Rough figures, taken from calculations and perturbed at random.

Result for Be migration by the vacancy mechanism in YOF (R-3m, rhombohedral, on Y's site, paired with a vacancy of Y, charge -4) (remark: The guest and the vacancy have formal charges of one sign, so they may repel, and be kept together only by the definition; The lowest form's or the saddle's largest moves, in the smaller cell and then in HSE06, add up to over 0.8 Å, so HSE06's value is less sure), approximate r2SCAN meta-GGA level, migration barrier (within the (0 0 1) plane): 2.98 eV.
In this work, the migration barrier (in all three dimensions) for diffusion of the Sc_B-v_B complex in zinc-blende boron arsenide (q = -3) at the approximate r2SCAN meta-GGA level is 3.21 eV.
With approximate HSE06 hybrid DFT, the migration barrier (in all three dimensions) for Au_i diffusion in zinc-blende gallium arsenide (q = +1) is 0.30 eV.
The migration barrier (along [0 0 1]) that approximate HSE06 hybrid DFT assigns to K migration by the interstitial mechanism in ZrSiO4 (I41/amd, zircon-type, charge +1) is 0.1 eV.
In the approximate r2SCAN meta-GGA description of Ti migration by the interstitial mechanism in GaN (P63mc, wurtzite, charge +2, unpaired electrons: 2) (remark: If the spin changes on the way, to 0 unpaired electrons, the barrier in r2SCAN could be as low as 1.26 eV; If the spin changes on the way, to 0 unpaired electrons, the barrier in HSE06 could be as low as 1.52 eV), the migration barrier (within the (0 0 1) plane) is 2.01 eV.
At the approximate r2SCAN meta-GGA level, the migration barrier (in all three dimensions) for P migration by the interstitial mechanism in SrTiO3 (I4/mcm, tetragonal, charge +5) is about 2.90 eV.
Using approximate r2SCAN meta-GGA, we find that the migration barrier (within the (0 0 1) plane) for Mo_i diffusion in wurtzite gallium nitride (q = +3, unpaired electrons: 3) (remark: If the spin changes on the way, to 1 unpaired electrons, the barrier in r2SCAN could be as low as 1.70 eV; If the spin changes on the way, to 1 unpaired electrons, the barrier in HSE06 could be as low as 1.93 eV) is 1.7 eV.
Based on approximate r2SCAN meta-GGA, the migration barrier (along [0 1 0]) for diffusion of the Ti_Ni-v_Ni complex in orthorhombic nickel monosilicide (remark: The lowest form has the vacancy as far from the guest as the definition allows, so they may repel, and be kept together only by the definition) is estimated at about 2.05 eV.
Approximate r2SCAN meta-GGA | P migration by the interstitial mechanism in MgO (Fm-3m, rock-salt, charge -1) | migration barrier (in all three dimensions) | about 1.6 eV
The predicted migration barrier (within the (0 0 1) plane) for Mn_i diffusion in hexagonal boron nitride (q = 0, unpaired electrons: 3), using approximate HSE06 hybrid DFT, is about 0.50 eV.
The migration barrier (within the (0 0 1) plane) that approximate r2SCAN meta-GGA assigns to Ga_i diffusion in hexagonal lanthana (q = +3) (remark: The lowest form's or the saddle's largest moves, in the smaller cell and then in HSE06, add up to over 0.8 Å, so HSE06's value is less sure) is about 1.6 eV.
In approximate HSE06 hybrid DFT, the migration barrier (along [0 0 1]) associated with As migration by the interstitial mechanism in ZrSiO4 (I41/amd, zircon-type, charge -1) is about 0.42 eV.
In the case of He_i diffusion in rutile titanium dioxide (q = 0), the migration barrier (along [0 0 1]) from approximate HSE06 hybrid DFT is about 0.1 eV.
The value we adopt for the approximate HSE06 hybrid DFT migration barrier (within the (1 0 0) plane) of Mn_i diffusion in monoclinic hafnia (q = +3, unpaired electrons: 4) is 3.0 eV.
Approximate HSE06 hybrid DFT migration barrier (at least along [1 2 -1]) for diffusion of the Zr_Ga-v_Ga complex in zinc-blende gallium antimonide (q = -2): 2.1 eV.
The approximate r2SCAN meta-GGA functional places the migration barrier (within the (0 0 1) plane) for Ru_i diffusion in wurtzite aluminum nitride (q = +2) at about 3.3 eV.
